Machine-learning estimates for known or invented materials (not simulated directly)

[ML-r2SCAN+rVV10 with HSE06 band edges] CaTiO3(001) with a Re(0001) overlayer: electron barrier = 0.17 eV